Formula; Symmetry; Functional; Estimated band gap [eV]
W₅Nb₃Ti₂Si₈S₂₂; P6̄m2; ML-r²SCAN; 0.0